RuC2O2F2 (Cmce) | an ML model of an optimally tuned hybrid with spin-orbit coupling | estimated band-gap energy 5.05 eV
V₄SbSe₈ (I4̄m2, no. 119) | ML-HSE | estimated band-gap energy 0.00 eV
YZrO₃ (C2, no. 5) | ML-DD-r²SCANH with spin-orbit coupling | estimated band-gap energy 1.66 eV
Li₈MnCr₈Co₇O₃₂ (C2/c, no. 15) | ML-HSE | estimated band-gap energy 1.91 eV